Machine-learning estimates, not calculations

* ferroelectric orthorhombic HfO2, single F atom replacing O next to one Lu atom in place of a host Hf atom: ML-predicted HSE06 (remark: shallow levels aren't counted) 0/-2 thermodynamic level (from VBM) 5.62 eV
* 4H-SiC in P63mc, La on Si's site next to N on C's site: ML-predicted HSE06 (remark: shallow levels aren't counted) transition level above valence band (+1/0) 0.54 eV